ThSe2 (P-3m1) (at 300 K) was studied in ML-r2SCAN+rVV10, where its ω at 90% κph accumulation equals 84 cm^-1.